Estimates for ideal, clean interfaces

According to ML-estimated r2SCAN+rVV10, P63/mmc C(0001) on I41/amd Mg2NF(100) (remark: this method failed a lab check: work of separation) has a work of separation of 0.4 J/m².
At the ML-estimated r2SCAN+rVV10 level, Fm-3m Mg2Sn(111) on Amm2 BaTiO3(100) shows a work of separation of 1.4 J/m².
At the ML-estimated r2SCAN+rVV10 level, Pm-3m NbRh3(111) on C2/c CaGa4O7(100) (remark: this method failed a lab check: work of separation) shows a work of separation of 2.5 J/m².
At the ML-estimated r2SCAN+rVV10 level, Pnma K2SO4(001) on P-3m1 BaMg2Bi2(10-11) shows a work of separation of 0.5 J/m².
At the ML-estimated r2SCAN+rVV10 level, Pm-3n Nb3Au(110) on Pbcn V2C(110) shows a work of separation of 5.7 J/m².
At the ML-estimated r2SCAN+rVV10 level, CuZn(110) on NiGe(111) (MnP structure) (remark: this method has passed no lab check, and failed one on pairs that react) shows a work of separation of 2.3 J/m².
At the ML-estimated r2SCAN+rVV10 level, P63/mmc Pt2Si3(0001) on I4/mmm Y2BiO2(101) shows a work of separation of 1.8 J/m².
According to ML-estimated r2SCAN+rVV10, P63/mmc LaSeF(0001) on Fm-3m Cs2TeCl6(111) has a work of separation of 0.3 J/m².
According to ML-estimated r2SCAN+rVV10, Fd-3m C(111) on Fm-3m PbTe(111) has a work of separation of 1.3 J/m².
At the ML-estimated r2SCAN+rVV10 level, P-421m AgYTe2(001) on C2/c LuNbO4(010) shows a work of separation of 0.6 J/m².
According to ML-estimated r2SCAN+rVV10, Pmmn RuB2(001) on I4/mmm XeF2(101) (remark: this method failed a lab check: work of separation) has a work of separation of 2.6 J/m².
According to ML-estimated r2SCAN+rVV10, P63/mmc Re(0001) on Pmn21 Cu2HgSiS4(010) (remark: this method failed a lab check: work of separation) has a work of separation of 1.8 J/m².
At the ML-estimated r2SCAN+rVV10 level, I4/mcm V5Si3(110) on Cmc21 Sr2Nb2O7(010) (remark: this method failed a lab check: work of separation) shows a work of separation of 1.5 J/m².
At the ML-estimated r2SCAN+rVV10 level, Im-3m Na(100) on Fm-3m CaSe(100) (remark: this method failed a lab check: work of separation) shows a work of separation of 0.4 J/m².
According to ML-estimated r2SCAN+rVV10, I4/mmm TiH2(112) on F-43m YNiBi(100) (remark: this method failed a lab check: work of separation) has a work of separation of 2.1 J/m².
At the ML-estimated r2SCAN+rVV10 level, R-3m RbLaO2(0001) on P-4m2 InGaSb2(100) [zincblende (110)] shows a work of separation of 0.3 J/m².
According to ML-estimated r2SCAN+rVV10, P-3m1 Sb2Te(0001) on P4/mmm TiAlN2(001) [rock salt (100)] has a work of separation of 1 J/m².
According to ML-estimated r2SCAN+rVV10, P-31c Ti3O(0001) on Pm-3m TbZn(111) has a work of separation of 3.3 J/m².
At the ML-estimated r2SCAN+rVV10 level, R-3 CrI3(0001) on R-3m RbErO2(0001) shows a work of separation of 0.3 J/m².
At the ML-estimated r2SCAN+rVV10 level, P63/mmc C(0001) on Pm-3n W(111) shows a work of separation of 1.1 J/m².
According to ML-estimated r2SCAN+rVV10, Pm-3n Mo3Si(111) on P6/mmm MgB2(10-10) has a work of separation of 6.1 J/m².
At the ML-estimated r2SCAN+rVV10 level, P63/mmc Pt2B(10-10) on I4/mmm In(101) shows a work of separation of 2.3 J/m².
According to ML-estimated r2SCAN+rVV10, Im-3m Nb(110) on Pnma BaCu2Se2(001) (remark: this method failed a lab check: work of separation) has a work of separation of 2.8 J/m².
According to ML-estimated r2SCAN+rVV10, Fm-3m RbCl(100) on I4/mmm Ba4As2O(001) has a work of separation of 0.3 J/m².
According to ML-estimated r2SCAN+rVV10, P4/mmm FePt(101) on P63/mmc MoTe2(0001) (remark: this method failed a lab check: work of separation) has a work of separation of 1.1 J/m².
At the ML-estimated r2SCAN+rVV10 level, Fm-3m Rh(111) on P42/mnm ZnF2(101) (remark: this method failed a lab check: work of separation) shows a work of separation of 1 J/m².
According to ML-estimated r2SCAN+rVV10, R-3m Bi(01-15) on I4/mmm In(001) has a work of separation of 0.7 J/m².
According to ML-estimated r2SCAN+rVV10, Pm-3m FeNi3(111) on P4bm Ba2TiSi2O8(100) (remark: this method failed a lab check: work of separation) has a work of separation of 1 J/m².
At the ML-estimated r2SCAN+rVV10 level, P4/mmm FePt(100) on P-6m2 LiPd(10-10) shows a work of separation of 3.3 J/m².
According to ML-estimated r2SCAN+rVV10, P-3m1 Ni2In3(10-10) on P63/mmc Cr2AlC(0001) has a work of separation of 3.5 J/m².
According to ML-estimated r2SCAN+rVV10, P63/mmc Zr(0001) on P42/mnm RuO2(100) has a work of separation of 6.5 J/m².
According to ML-estimated r2SCAN+rVV10, P21/m NbSe3(001) on Pnma Co2Si(001) has a work of separation of 1.9 J/m².